Estimates for ideal, clean interfaces

Task: estimate the estimated r2SCAN+rVV10 result for LaAsTe(101) (Pnma) with a Ta2AlC(0001) (P63/mmc) overlayer (remark: this method failed a lab check: work of separation).
Answer: separation work 2.05 J/m²

Task: estimate the estimated r2SCAN+rVV10 result for Cu3Au(111) on a Pd-ended PdCoO2(0001) substrate (remark: this method has passed no lab check, and failed one on pairs that react).
Answer: ideal work of separation (W_sep) 3.87 J/m²

Task: estimate the estimated r2SCAN+rVV10 result for NaInS2(10-11) (R-3m) with an YMg(100) (Pm-3m) overlayer (remark: this method failed a lab check: work of separation).
Answer: separation work 2.71 J/m²

Task: estimate the estimated r2SCAN+rVV10 result for CdP2(100) (Pna21) with a NiSi2(110) (Fm-3m) overlayer (remark: this method failed a lab check: work of separation).
Answer: separation work 0.99 J/m²

Q: What does estimated r2SCAN+rVV10 give for Ti4O5(100) (I4/m) with a ZrN(100) (Fm-3m) overlayer?
A: The separation work is 1.68 J/m².

Task: estimate the estimated r2SCAN+rVV10 result for P63/mmc Pt2Si3(0001) on Fm-3m Co(100).
Answer: separation work 3.72 J/m²

Q: What does estimated r2SCAN+rVV10 give for CrB(021) (Cmcm) with a NbN(10-10) (P-6m2) overlayer?
A: The separation work is 4.41 J/m².

Q: What does estimated r2SCAN+rVV10 give for BAs(110) (F-43m) with a ZrGe2(021) (Cmcm) overlayer (remark: this method failed a lab check: work of separation)?
A: The separation work is 1.36 J/m².

Task: estimate the estimated r2SCAN+rVV10 result for Pd(001) on a Zr-ended SrZrO3(101) substrate (remark: this method failed a lab check: a work of adhesion's change between two substrates).
Answer: ideal work of separation (W_sep) 1.5 J/m²

Task: estimate the estimated r2SCAN+rVV10 result for LaTaO4(100) (P21/c) with a MoN(10-11) (P63mc) overlayer (remark: this method failed a lab check: work of separation).
Answer: separation work 2.35 J/m²

Q: What does estimated r2SCAN+rVV10 give for SrTiN2(001) (P4/nmm) with a Cu2ZnGeSe4(001) (I-42m) overlayer?
A: The separation work is 1.11 J/m².

Task: estimate the estimated r2SCAN+rVV10 result for I4/mmm In(101) on R3m CsGeI3(11-20) (remark: this method failed a lab check: work of separation).
Answer: separation work 0.23 J/m²

Task: estimate the estimated r2SCAN+rVV10 result for Fe4N(111) (Pm-3m) with a Gd2BiO2(001) (I4/mmm) overlayer.
Answer: separation work 3.09 J/m²

Task: estimate the estimated r2SCAN+rVV10 result for PtGe(001) (Pnma) with a MnAs(10-10) (P63/mmc) overlayer.
Answer: separation work 2.11 J/m²

Q: What does estimated r2SCAN+rVV10 give for AgCd2GaS4(010) (Pmn21) with an Y5Ge3(10-10) (P63/mcm) overlayer (remark: this method failed a lab check: work of separation)?
A: The separation work is 2.29 J/m².

Q: What does estimated r2SCAN+rVV10 give for AlNbO4(110) (C2/m) with an YIr2(110) (Fd-3m) overlayer (remark: this method failed a lab check: work of separation)?
A: The separation work is 1.81 J/m².